Estimated by a model fitted to DFT

We ran ML-estimated HSE06 on N(i) with charge 0 in Si (Fd-3m) (diamond-cubic) and found that its migration barrier is 0.94 eV.